Rough figures, taken from calculations and perturbed at random

formula; symmetry; system; functional; remark; result
ordered Hf0.5Zr0.5O2; Pc, No. 7; Y–Y complex (Y_Hf–Y_Zr), an ordered alloy; approximate HSE; "the host may rearrange around Y_Hf–Y_Zr(+2); the host may rearrange around Y_Hf(+1); the host may rearrange around Y_Zr(+1)"; pairing energy (Y_Hf⁺ + Y_Zr⁺ ⇌ (Y_Hf–Y_Zr)²⁺, energy released on pairing) 0.44 eV
rutile tin dioxide; -; Ga–vacancy complex (Ga_Sn–V_O); approximate HSE; -; pairing energy (neutral pair from neutral constituents, energy released on pairing) 3.07 eV
beta-silicon nitride; -; P–O complex (P_Si–O_i); approximate HSE; the host may rearrange around O_i(-2); pairing energy (P_Si⁺ + O_i²⁻ ⇌ (P_Si–O_i)⁻, energy released on pairing) 1.63 eV
4H-SiC; P63mc; B on C's site next to Sc on Si's site; approximate HSE; "B_C–Sc_Si(+3) can rearrange into a lower defect; B_C–Sc_Si(+3) has rearranged away from the named sites; B_C–Sc_Si can rearrange into a lower defect"; pairing energy (B_C⁺ + Sc_Si⁰ + 2 h⁺ ⇌ (B_C–Sc_Si)³⁺, energy released on pairing) 1.93 eV
alpha-Al2O3; R-3c; C on O's site next to Ti on Al's site; approximate HSE; -; pairing energy (C_O²⁺ + Ti_Al⁺ ⇌ (C_O–Ti_Al)³⁺, energy released on pairing) -0.51 eV
diamond cubic silicon; -; P–Sb complex (P_Si–Sb_Si); approximate HSE; -; pairing energy (P_Si⁺ + Sb_Si⁺ + 2 e⁻ ⇌ (P_Si–Sb_Si)⁰, energy released on pairing) -0.08 eV
ferroelectric orthorhombic hafnium oxide; -; F–La complex (F_O–La_Hf); approximate HSE; -; pairing energy (F_O⁻ + La_Hf⁻ ⇌ (F_O–La_Hf)²⁻, energy released on pairing) 0.43 eV
wurtzite gallium nitride; P63mc, No. 186; H–H complex (H_i–H_i); approximate HSE; -; pairing energy (neutral pair from neutral constituents, energy released on pairing) 2.54 eV
h-BN; P63/mmc; Al on B's site next to a vacancy of B; approximate HSE; "Al_B–v_B(-3) has rearranged away from the named sites; Al_B–v_B(-3) may not be converged; some electrons of Al_B(-2) may be the host's own; v_B(-3) may not be converged; v_B can rearrange into a lower defect"; pairing energy (Fermi energy at the conduction band edge, energy released on pairing) 0.9 eV
ZrSiO4; I41/amd; N on O's site next to N on O's site; approximate HSE; -; pairing energy (N_O⁻ + N_O⁻ ⇌ (N_O–N_O)²⁻, energy released on pairing) -0.17 eV
zinc-blende gallium arsenide; -; vacancy–H complex (V_Ga–H_i); approximate HSE; "v_Ga–H_i can rearrange into a lower defect; v_Ga can rearrange into a lower defect"; pairing energy (neutral pair from neutral constituents, energy released on pairing) 2.47 eV
B4 zinc oxide; -; Li–N complex (Li_Zn–N_O); approximate HSE; "the host may rearrange around Li_Zn–N_O(+2); Li_Zn probably holds its hole too weakly here; the host may rearrange around N_O(+3)"; pairing energy (Li_Zn⁻ + N_O³⁺ ⇌ (Li_Zn–N_O)²⁺, energy released on pairing) 2.48 eV
2H-aluminum nitride; -; Hf–H complex (Hf_Al–H_i); approximate HSE; -; pairing energy (Hf_Al⁰ + H_i⁻ ⇌ (Hf_Al–H_i)⁻, energy released on pairing) 0.62 eV